These calculated values have been blurred a little, so none is exact.

The approximate dielectric-dependent hybrid with spin–orbit coupling number for the E_c(La0.5Bi0.5ScO3) - E_c(PbZr0.75Sn0.25O3) of a PbZr0.75Sn0.25O3/La0.5Bi0.5ScO3 heterostructure, strained to BaSnO3 (001) (remark: this method failed a lab check: barrier for electrons) is 0.35 eV.
Within the approximate r²SCAN with HSE06 band edges approximation, the Φ_Bp for a film of crystalline Cr on a-Al2O3, with 7 interfacial O atoms per nm² (remark: a learned potential made the glass; doubtful) takes the value about 2.3 eV.
In the case of a Ba0.5Sr0.5HfO3/SrZrO3 heterostructure, strained to LaIn0.5Y0.5O3 (001) (remark: this method failed a lab check: barrier for electrons), the E_c(SrZrO3) - E_c(Ba0.5Sr0.5HfO3) from approximate dielectric-dependent hybrid with spin–orbit coupling is about -0.38 eV.
The approximate r2SCAN meta-GGA number for the most negative segregation energy of Au alloyed with Ru (T = 750 K) is about 0.16 eV.
The table lists the approximate r²SCAN+rVV10 with HSE06 band edges E_c(MoSTe) - E_c(WSSe) for a MoSTe/WSSe van der Waals heterostructure as about -0.2 eV.
